Calculated results with some random noise added

approximate HSE06 gives Si substituting for Al beside substitutional Ca on the Al sublattice in α-Al2O3 (remark: some electrons of Ca_Al–Si_Al(-4) may be the host's own; the host may rearrange around Ca_Al–Si_Al(-4); some electrons of Si_Al(-3) may be the host's own) a binding energy of the -4 complex of 0.27 eV.
approximate HSE06 predicts that Ga(Si) diffusing via V(Si) with charge -1 in Si in Fd-3m (diamond-cubic, unpaired electrons: 2) has an energy barrier for diffusion (excluding formation) (in all three dimensions) of 1.46 eV.
approximate HSE06 predicts that the F_O substitutional defect with one N atom in an interstitial position as its nearest neighbour in monoclinic HfO2 (remark: F_O–N_i can rearrange into a lower defect; N_i can rearrange into a lower defect) has an energy gain upon F_O(+1) + N_i(-1) → F_O–N_i(0) of 0.45 eV.
approximate r2SCAN gives Te_Si with a neighbouring V_Si carrying total charge -2 in SiC in P63mc (4H) a diffusion barrier (within the (0 0 1) plane) of 4.36 eV.
approximate HSE06 gives the 1NN complex of Al occupying one Hf site with Mg on the Hf sublattice in Hf0.5Zr0.5O2 in hafnia's polar orthorhombic form, with Hf and Zr in alternate (001) planes (remark: the host may rearrange around Al_Hf–Mg_Hf(+1); a lower state of Al_Hf–Mg_Hf(+1) may be missing; the host may rearrange around Al_Hf–Mg_Hf(0)) a transition level above valence band (+1/0) of 1.14 eV.
approximate HSE06 predicts that Hf on Si's site next to P on Si's site in β-Si3N4 in P63/m (remark: some electrons of Hf_Si–P_Si(-5) may be the host's own; Hf_Si–P_Si(-5) may not be converged) has a ε(-3/-5) referenced to the valence band edge of 5.5 eV.